| compound | method | remark | work of separation [J/m²] |
|---|---|---|---|
| Co (111) [Fm-3m] on a BiAlO3 (11-20) [R3c] substrate | ML-r2SCAN+rVV10 | this method failed a lab check | 1.93 |